Estimated by a model fitted to DFT

surrogate HSE06 predicts that a copper–calcium defect pair (Cu_Hf–Ca_Hf) in m-HfO₂ (remark: shallow levels aren't counted) has a transition level above valence band (-1/-2) of 1.66 eV.